Estimated by a model fitted to DFT

estimated HSE06 run on baddeleyite-type HfO2, (Si_Hf + B_Hf) complex finished: association energy for B_Hf⁰ + Si_Hf⁺ → (B_Hf-Si_Hf)⁺ (energy released on pairing) = 1.21 eV
ML-HSE06 run on quartz (SiO2) (No. 154), (Ge_Si + Ba_Si) complex finished: association energy for n-type limit, EF = Ec (energy released on pairing) = -0.49 eV
ML-estimated HSE06 run on 4H-SiC, (Ti_Si + Te_C) complex finished: association energy for Te_C²⁺ + Ti_Si⁰ → (Te_C-Ti_Si)²⁺ (energy released on pairing) = 0.79 eV
ML-HSE06 run on diamond-cubic Ge (Fd-3m), P on Ge's site next to Zn on Ge's site finished: association energy for p-type limit, EF = Ev (energy released on pairing) = 0.9 eV
estimated HSE06 run on monoclinic ZrO2 (No. 14), (Be_i + Si_Zr) complex finished: association energy for Si_Zr⁻ + Be_i⁰ → (Si_Zr-Be_i)⁻ (energy released on pairing) = 1.49 eV
estimated HSE06 run on α-Al2O3 (R-3c), Be on Al's site next to Si on Al's site finished: association energy for Be_Al⁻ + Si_Al⁺ → (Be_Al-Si_Al)⁰ (energy released on pairing) = 0.64 eV
surrogate HSE06 run on diamond cubic Si (No. 227), (Sn_Si + Be_Si) complex finished: association energy for neutral defects (energy released on pairing) = 0.57 eV
surrogate HSE06 run on BN (F-43m), C on B's site next to Ge on B's site finished: association energy for C_B⁺ + Ge_B⁺ → (C_B-Ge_B)²⁺ (energy released on pairing) = -0.67 eV
ML-estimated HSE06 run on wurtzite GaN, interstitial vanadium complexed with a nitrogen vacancy finished: association energy for neutral defects (energy released on pairing) = 2.63 eV
ML-predicted HSE06 run on rhombohedral LaAlO3 (R-3c), Ge on La's site next to interstitial H finished: association energy for neutral defects (energy released on pairing) = 3.43 eV
ML-estimated HSE06 run on wurtzite AlN, (N_i + C_i) complex finished: association energy for C_i⁰ + N_i⁻ → (C_i-N_i)⁻ (energy released on pairing) = 2.03 eV
ML-HSE06 run on bixbyite In2O3 (Ia-3), interstitial Li next to interstitial O finished: association energy for EF = Ev + Eg/2 (energy released on pairing) = 0.28 eV